Surrogate-model predictions

Pnnm CrB4(001) on Pm-3m Ni3Si(110) by ML-predicted r2SCAN+rVV10 => work of separation per unit area 4.83 J/m2
In (001) (I4/mmm) on LiF (100) (Fm3̄m) by ML-predicted r2SCAN+rVV10 (remark: this method failed a lab check: work of separation) => work of separation per unit area 0.22 J/m2
SrSn (010) (Cmcm) on Hf₃AlN (021) (Cmcm) by ML-predicted r2SCAN+rVV10 => work of separation per unit area 1.51 J/m2
Pt (111) on a TiAl-ended antiperovskite-structured Ti₃AlC (111) substrate by ML-predicted r2SCAN+rVV10 (remark: this method has passed no lab check, and failed one on pairs that react) => interface separation energy 5.94 J/m2
Fm-3m AcH2(110) on I-42d MgGeP2(100) by ML-predicted r2SCAN+rVV10 (remark: this method failed a lab check: work of separation) => work of separation per unit area 1.82 J/m2
MgF₂ (110) (P4₂/mnm) on NaI (110) (Fm3̄m) by ML-predicted r2SCAN+rVV10 => work of separation per unit area 0.75 J/m2
Y₂BiO₂ (001) (I4/mmm) on Ru₅Si₃ (100) (Pbam) by ML-predicted r2SCAN+rVV10 => work of separation per unit area 2.79 J/m2
CuAu (110) (P4/mmm) on Cs₂S₃ (110) (Cmc2₁) by ML-predicted r2SCAN+rVV10 (remark: this method failed a lab check: work of separation) => work of separation per unit area 0.59 J/m2